Machine-learning estimates for known or invented materials

CsNiP5PdPb (P2/c, monoclinic)
functional: ML-r2SCAN
shear modulus: 20.0 GPa

TaPt3 on InGaAs2(110)
functional: ML-r2SCAN with HSE06 band edges
remark: this method failed a lab check
electron barrier: -0.08 eV

LaSm3O6 (Cm)
functional: ML-r2SCAN+U
remark: without LO-TO splitting
highest zone-center phonon frequency: 560 cm⁻¹

As3OF11 (P1, triclinic)
functional: ML-HSE06
estimated band gap: 6.24 eV